Estimated by a model fitted to DFT

Task: estimate the ML-estimated HSE06 result for a Sc–Ni defect pair (Sc_Hf–Ni_i) in ferroelectric orthorhombic HfO2 (remark: shallow levels aren't counted).
Answer: triple acceptor level (−2/−3) above Ev 5.54 eV